crystal; space group; case; method; remark; result
rhombohedral K₃Pt₇B₂(0001) surface; R3̄m, #166; -; ML-RPBE; -; H adsorption energy (RPBE) -0.68 eV
monoclinic CsInCl₆; P2/m, #10; -; ML-r2SCAN+rVV10; -; valence-band hole effective mass 7.3 m_e
β-Al₁.₅In₀.₂₅Ga₀.₂₅O₃/β-AlGaO₃ grown on β-Ga₂O₃(2̄01); -; -; an ML model of a dielectric-dependent hybrid+SOC; this method failed a lab check; ΔE_v (β-Al₁.₅In₀.₂₅Ga₀.₂₅O₃ relative to β-AlGaO₃) 0.01 eV
orthorhombic Ga₃CuSi₇Os₃Rh₄; Fdd2, #43; neutral Rh vacancy (V_Rh), Rh-rich regime; ML-r2SCAN; -; ΔE_f 2.29 eV
β-Al0.75Ga1.25O3/β-Al0.5In0.5GaO3 on β-Ga2O3(−201); -; -; an ML model of a dielectric-dependent hybrid+SOC; this method failed a lab check; ΔE_c (β-Al₀.₅In₀.₅GaO₃ relative to β-Al₀.₇₅Ga₁.₂₅O₃) -0.49 eV
triclinic C₁₆H₁₈Cu₄Cl₄N₆; P1̄, #2; -; ML-r2SCAN+rVV10; -; average electron effective mass 6.5 m_e
Sc3Pt4Ge4; Immm; -; ML-r2SCAN; -; incompressibility 151 GPa
LaTe on a Si (110) substrate; -; -; ML-r2SCAN with HSE06 band edges; this method failed a lab check; Schottky barrier height for electrons 0.57 eV